Machine-learning estimates, not calculations

* SiC(111)A [F-43m] covered by AgScO2(0001) [R-3m]: ML-predicted r2SCAN+rVV10 separation work 2.45 J/m²
* P-6m2 ZrTe(10-11) on R-3m SrSn2As2(0001): ML-predicted r2SCAN+rVV10 separation work 1.13 J/m²
* Ba(110) on Al-ended Ti2AlC(0001) (211 MAX structure): ML-predicted r2SCAN+rVV10 (remark: this method has passed no lab check, and failed one on pairs that react) ideal work of separation (W_sep) 1.49 J/m²
* Pm-3m TiRu(110) on Fm-3m NdS(100): ML-predicted r2SCAN+rVV10 separation work 2.15 J/m²
* Cu(111)/WB(112) interface: ML-predicted r2SCAN+rVV10 (remark: this method has passed no lab check, and failed one on pairs that react) ideal work of separation (W_sep) 3.39 J/m²
* R-3m CdCl2(0001) on P-3m1 Nd2O3(0001): ML-predicted r2SCAN+rVV10 separation work 0.42 J/m²
* MgSiAs2(100) [I-42d] covered by Ti3SiC2(0001) [P63/mmc]: ML-predicted r2SCAN+rVV10 (remark: this method failed a lab check: work of separation) separation work 3.52 J/m²
* Os(0001) [P63/mmc] covered by Mo(110) [Im-3m]: ML-predicted r2SCAN+rVV10 separation work 6.02 J/m²
* Zr(0001)/β-gallia-structured Ga2O3(010) interface: ML-predicted r2SCAN+rVV10 (remark: this method failed a lab check: a work of adhesion's change between two substrates) ideal work of separation (W_sep) 4.22 J/m²
* Pt2Si(101) [I4/mmm] covered by Co2FeAl(111) [Fm-3m]: ML-predicted r2SCAN+rVV10 separation work 4.27 J/m²
* TiO2(110) [P42/mnm] covered by BP(100) [F-43m]: ML-predicted r2SCAN+rVV10 separation work 1.78 J/m²
* Zr(0001)/RuB2(210) interface: ML-predicted r2SCAN+rVV10 (remark: this method has passed no lab check, and failed one on pairs that react) ideal work of separation (W_sep) 4.66 J/m²
* DyH2(111) [Fm-3m] covered by NbB2(0001) [P6/mmm]: ML-predicted r2SCAN+rVV10 separation work 3.25 J/m²
* NaScO2(10-11) [R-3m] covered by Er(10-10) [P63/mmc]: ML-predicted r2SCAN+rVV10 (remark: this method failed a lab check: work of separation) separation work 1.52 J/m²
* ZnGeO3(0001) [R-3] covered by Re(0001) [P63/mmc]: ML-predicted r2SCAN+rVV10 (remark: this method failed a lab check: work of separation) separation work 2.3 J/m²
* Cr(110)/IrO2(100) interface: ML-predicted r2SCAN+rVV10 (remark: this method has passed no lab check, and failed one on pairs that react) ideal work of separation (W_sep) 4.79 J/m²
* RuAl(110)/BeO(10−10) interface: ML-predicted r2SCAN+rVV10 (remark: this method failed a lab check: a work of adhesion's change between two substrates) ideal work of separation (W_sep) 1.01 J/m²
* SrCuAs(0001) [P63/mmc] covered by Ta2C(01-11) [P-3m1]: ML-predicted r2SCAN+rVV10 (remark: this method failed a lab check: work of separation) separation work 0.95 J/m²
* CaZrO3(010) [Pnma] covered by YPt3(100) [Pm-3m]: ML-predicted r2SCAN+rVV10 (remark: this method failed a lab check: work of separation) separation work 2.53 J/m²
* Pm-3m Ni3Ge(111) on P63mc CdSe(0001)A: ML-predicted r2SCAN+rVV10 (remark: this method failed a lab check: work of separation) separation work 1.3 J/m²
* CaHBr(001) [P4/nmm] covered by LuMg(111) [Pm-3m]: ML-predicted r2SCAN+rVV10 (remark: this method failed a lab check: work of separation) separation work 0.36 J/m²
* Sr(111)/Sn-terminated Ti2SnC(0001) interface: ML-predicted r2SCAN+rVV10 (remark: this method has passed no lab check, and failed one on pairs that react) ideal work of separation (W_sep) 1.96 J/m²
* R-3m CdCN2(01-12) on I-42m Cu2ZnGeS4(001): ML-predicted r2SCAN+rVV10 separation work 0.58 J/m²
* BN(100) [F-43m] covered by B(01-12) [R-3m]: ML-predicted r2SCAN+rVV10 separation work 3.72 J/m²
* NbN(10-10) [P-6m2] covered by LuMg(110) [Pm-3m]: ML-predicted r2SCAN+rVV10 separation work 3.48 J/m²
* MgNb2O6(010) [Pbcn] covered by LiPb(11-20) [R-3m]: ML-predicted r2SCAN+rVV10 (remark: this method failed a lab check: work of separation) separation work 1.21 J/m²
* Gd3NbO7(010) [Cmcm] covered by RbSmO2(10-14) [R-3m]: ML-predicted r2SCAN+rVV10 separation work 1.11 J/m²
* MgBr2(0001) [P-3m1] covered by SrGeTeO6(0001) [P312]: ML-predicted r2SCAN+rVV10 separation work 0.28 J/m²
* ThNiSn(110) [F-43m] covered by Li2Te(110) [Fm-3m]: ML-predicted r2SCAN+rVV10 separation work 1.12 J/m²
* NbP(001) [I41md] covered by VB2(10-12) [P6/mmm]: ML-predicted r2SCAN+rVV10 separation work 4.23 J/m²
* KYS2(0001) [R-3m] covered by BaSnO3(100) [Pm-3m]: ML-predicted r2SCAN+rVV10 separation work 0.73 J/m²
* Ga(010)/OsB2(110) interface: ML-predicted r2SCAN+rVV10 (remark: this method has passed no lab check, and failed one on pairs that react) ideal work of separation (W_sep) 2.52 J/m²